Output of a DFT surrogate for known or invented materials (not first-principles results):

compound & space group & system & method & remark & result \\
\hline
Ti₂Zn₃Bi & P1̄ & - & ML-r2SCAN & - & Drude plasma energy ħΩ_p 2.21 eV \\
MgPd₅ & R32 & - & ML-r2SCAN & - & bulk modulus B 155 GPa \\
YAlSiOx glass (Y:Al:Si = 73:19:8) & - & - & an ML model of a learned potential & - & density ρ 4.56 g/cc \\
Ti₃Al(101̄0) [P6₃/mmc] on a BaCu₂O₂(001) [I4₁/amd] substrate & - & - & ML-r2SCAN+rVV10 & this method failed a lab check & work of separation W_sep 3.10 J m-2 \\
NdAsPdO₅ & Cm & - & ML-HSE06 & 4f levels left out & predicted electronic band gap 2.82 eV \\
olivine-type Lu₂ZnS₄ & - & - & ML-r2SCAN & - & low-frequency dielectric constant 12.8 \\
ScW3O7(OH) & P63mc & (11-20) surface & ML-r2SCAN+U & - & VBM depth below vacuum 5.25 eV \\
film of TiSi on c-BN(001) & - & - & ML-r2SCAN & - & specific interface energy γi 2.81 J m-2 \\
monolayer ZrNCl on Ru(0001) & - & - & ML-r2SCAN+rVV10 with HSE06 band edges & this method failed a lab check & electron barrier height 0.10 eV \\
AlGaP (Al content 37.5%)/Hg₀.₅Zn₀.₅S₀.₆₈₇₅Se₀.₃₁₂₅ on GaAs₀.₁₂₅P₀.₈₇₅(110) & - & - & ML-HSE06 with spin–orbit coupling & this method failed a lab check & valence band offset ΔEv (positive if lower in the second layer) -0.04 eV \\
TiNbBiOx glass (Ti:Nb:Bi = 71:16:13) & - & - & ML-r2SCAN with HSE06's shift & a learned potential made the glass; this method failed a lab check & predicted band gap energy by the Tauc method 3.86 eV \\
Li4In3RhO8 & P-31c & - & ML-r2SCAN & - & bulk modulus B 112 GPa \\
In₀.₂₅Ga₀.₇₅As₀.₈₇₅Sb₀.₁₂₅/In₀.₃₁₂₅Al₀.₆₈₇₅As₀.₆₈₇₅P₀.₃₁₂₅ on In₀.₂₅Al₀.₇₅As(001) & - & - & ML-HSE06 with spin–orbit coupling & this method failed a lab check & conduction band offset ΔEc (positive if lower in the first layer) 0.58 eV \\
Lu₆WO₁₂ & R3̄ & - & ML-r2SCAN & - & average lattice thermal conductivity κL at room temperature without isotope scattering (Boltzmann transport equation, r2SCAN) 4.0 W/m-K \\
MgN₂O₄·2H₂O & Fddd & - & ML-r2SCAN+rVV10 & - & conduction-band effective mass 7.2 m_0 \\
Sr₃B₂Sb₂P₄Pt₄ & P4/nmm & interchange of one Sr atom and one P atom, charge: 0 & ML-r2SCAN & - & antisite pair formation energy (nearby sites) 3.33 eV \\